Machine-learning estimates, not calculations

quartz (SiO2) in P3_221, boron-tellurium pair (BSi–TeO)
functional: estimated hybrid DFT (HSE06)
E_bind (EF at the CBM, positive if bound): 0.72 eV

molybdenite (MoS2) in P6_3/mmc, boron-rhenium pair (BMo–ReMo)
functional: ML-hybrid DFT (HSE06)
E_bind (EF at the CBM, positive if bound): 0.63 eV

fluorite CaF2, tellurium-vacancy pair (TeF–VCa)
functional: ML-predicted hybrid DFT (HSE06)
E_bind ((Te_F–V_Ca)^4+ from Te_F^3+ + V_Ca^1+, positive if bound): 5.61 eV

alpha-SnO, cadmium-gallium pair (CdSn–GaSn)
functional: ML-estimated hybrid DFT (HSE06)
E_bind ((Cd_Sn–Ga_Sn)^1+ from Cd_Sn^0 + Ga_Sn^1+, positive if bound): 0.13 eV

cubic GaAs, arsenic-fluorine pair (As_Ga–F_i)
functional: ML-hybrid DFT (HSE06)
E_bind (EF at the VBM, positive if bound): 0.44 eV

monoclinic ZrO2 in P21/c, interstitial Be next to interstitial Ni
functional: estimated hybrid DFT (HSE06)
E_bind ((Be_i–Ni_i)^1- from Be_i^0 + Ni_i^1-, positive if bound): 0.59 eV

diamond cubic Si, carbon-manganese pair (C_Si–Mn_i)
functional: ML-predicted hybrid DFT (HSE06)
E_bind ((C_Si–Mn_i)^1+ from C_Si^0 + Mn_i^1+, positive if bound): 0.07 eV

diamond-cubic Ge, palladium-chlorine pair (Pd_Ge–Cl_i)
functional: ML-predicted hybrid DFT (HSE06)
E_bind ((Pd_Ge–Cl_i)^1+ from Pd_Ge^0 + Cl_i^1+, positive if bound): 0.88 eV

ferroelectric orthorhombic HfO2, silicon-manganese pair (Si_Hf–Mn_i)
functional: ML-predicted hybrid DFT (HSE06)
E_bind ((Si_Hf–Mn_i)^3+ from Si_Hf^0 + Mn_i^3+, positive if bound): 1.72 eV

ZB InP, chlorine-hydrogen pair (Cl_P–H_i)
functional: estimated hybrid DFT (HSE06)
E_bind ((Cl_P–H_i)^1+ from Cl_P^0 + H_i^1+, positive if bound): 1.07 eV

rock-salt MgO, sulfur-titanium pair (SO–TiMg)
functional: ML-hybrid DFT (HSE06)
E_bind (EF at the CBM, positive if bound): 0.45 eV

4H-SiC in P63mc, Al on C's site next to N on Si's site
functional: ML-hybrid DFT (HSE06)
E_bind ((Al_C–N_Si)^0 from Al_C^1- + N_Si^1+, positive if bound): 2.82 eV